Surrogate-model predictions

* θ-Al₂O₃ (space group C2/m, monoclinic), sodium–niobium defect pair (Na_Al–Nb_Al): estimated hybrid DFT (HSE06) binding energy Eb (energy cost of separating the pair) for neutral pair from neutral constituents 7.03 eV